| Formula | Space group | Case | Method | Remark | Result |
|---|---|---|---|---|---|
| Gd2TiCr2SnO9 | R3 | - | ML-r²SCAN | - | static dielectric constant κ 31.9 |
| Ba3Bi2V3O14 | P-1 | - | ML-PBEsol+U | - | static dielectric constant κ 17.1 |
| BaNbSbO6 | P-31c | Ti_Nb | ML-r2SCAN with HSE06 band edges | further charges may be stable | (0/1+) donor level above the valence band 1.07 eV |
| amorphous Al2O3-SiO2-MgO (30.7 mol% Al2O3 and 27.5 mol% MgO, balance SiO2) | - | - | an ML model of a learned potential | - | specific mass 2.65 g/cm3 |